Learned estimates of DFT results for known or invented materials.

Calculations on CeScSb2 (I4_1/amd) with ML-r2SCAN yield a shear modulus of 36.8 GPa.

With ML-r2SCAN, we obtain for an isolated Ru solute atom in tin (Im-3m) a heat of solution from its element of 0.98 eV.

Calculations on ScB12 on BAs(001) with ML-r²SCAN with HSE06 band edges (remark: this method failed a lab check) yield an electron barrier of 1.08 eV.

With ML-r²SCAN with HSE06 band edges, we obtain for a thulium-for-zinc substitution in zinc metatitanate (R-3) (remark: further charges may be stable; 4f levels left out) a transition level above valence band (+1/0) of 4.08 eV.

Calculations on Cs3Rb4AgSn2Te8 (P-1) with ML-HSE06 yield an estimated band gap of 1.86 eV.

Calculations on amorphous SiO2/HfO2 with a mixed-oxide dipole layer (75% Bi, 25% Hg) with ML-r2SCAN (remark: a learned potential made the glass; this method failed a lab check; the HfO2 is largely crystalline) yield a threshold shift of -0.794 V.

Calculations on Np vacancy in Tl2CeNpSe4 (P2/m) with ML-HSE06 (remark: further charges may be stable) yield a transition level above valence band (+1/0) of 0.14 eV.

Calculations on Pm-3m CoAl(110) on P42/mnm RuO2(110) with ML-r²SCAN+rVV10 (remark: this method failed a lab check) yield a work of separation of 2.81 J/m².

Calculations on an indium-for-magnesium substitution in ordered Cd0.2Mg0.8O (I-4m2) with ML-r²SCAN with HSE06 band edges (remark: further charges may be stable) yield a transition level above valence band (+1/0) of 3.37 eV.

With ML-r2SCAN, we obtain for amorphous Al0.63Zr0.3Hf0.07O1.685 (remark: a learned potential made the glass) a static dielectric constant of 13.8.

Calculations on Li12MnO7 (Pnma) with ML-r²SCAN+U yield a mean electron effective mass of 0.68 m_e.

Calculations on Co7Si4 (P-6m2) with ML-r2SCAN yield a bulk modulus of 214 GPa.

Calculations on Li in hcp Co at 500 K with ML-r2SCAN yield a free energy of segregation to grain boundaries of -0.21 eV.

With ML-r2SCAN, we obtain for the Tl3ScSe3(001) surface (P2_1/m) an ionization energy of 4.18 eV.

Calculations on the Pb0.5Sr0.5TiO3/Sr0.5Ba0.5ZrO3 interface, coherently strained to (001)-oriented SrHfO3 with an ML model of a dielectric-dependent hybrid + spin-orbit coupling (remark: this method failed a lab check) yield an electron barrier from the first layer into the second of 1.65 eV.

With an ML model of a dielectric-dependent hybrid + spin-orbit coupling, we obtain for Ba0.5Pb0.5Zr0.5Sn0.5O3/La0.5Y0.5LuO3 on Ba0.5Ca0.5Hf0.25Sn0.75O3(001) (remark: this method failed a lab check) a hole barrier from the first layer into the second of -0.42 eV.

Calculations on ordered Ge0.5Sn0.5S2 (I222) with ML-r2SCAN yield a mean electron effective mass of 0.57 m_e.

Calculations on C4H9Li2MoBrO9 (C2/m) with ML-r²SCAN+U+rVV10 yield a hole mass of 12.4 m_e.

With ML-HSE06, we obtain for KCuPaS3 (Cmcm) an estimated band gap of 2.25 eV.

With ML-r²SCAN+rVV10, we obtain for KNaGa2Te4 (C2/c) a hole mass of 0.73 m_e.

With ML-r2SCAN, we obtain for GeBiO2Cl (Cmcm) an electronic permittivity of 5.24.

With ML-r2SCAN, we obtain for Ca3AlCuPtAu6 (Pmm2) a bulk modulus of 87 GPa.

With ML-r2SCAN, we obtain for Ge5RuO12 (Cmmm) a hole mass of 3.7 m_e.

With an ML model of a dielectric-dependent hybrid + spin-orbit coupling, we obtain for the β-Al0.25In0.5Ga1.25O3/β-In0.25Al0.75GaO3 interface, coherently strained to (001)-oriented β-Al0.5Ga1.5O3 (remark: this method failed a lab check) a hole barrier from the first layer into the second of 0.25 eV.